Approximate values from a learned model for materials that may not exist.

Calculations on DyS₅ [P2₁/m] (temperature: 300 K) with ML-r²SCAN yield a lattice thermal conductivity (k_L) of 2.77 W/m·K.